These calculated values have been blurred a little, so none is exact

Crystal & System & Functional & Remark & Transition level above valence band (-1/-2) [eV] \\
\hline
m-HfO2 & complex of Y on the Hf site and an extra, interstitial F atom & approximate HSE06 & the host may rearrange around Y_Hf–F_i(-1); Y_Hf–F_i can rearrange into a lower defect & 1.26 \\